compound  space group  functional  estimated band gap [eV]
Ba₂LuGeO₆  Fm3̄m, No. 225  ML-HSE06  0.00
Mg₂MoO₄(SeO₃)  P2₁, No. 4  ML-HSEsol  5.43
Mg₇Be₁₆N₁₅  P3̄1m, No. 162  ML-evGW0  3.27
V₂In₂Br₉Cl  Immm, No. 71  ML-HSE06  2.54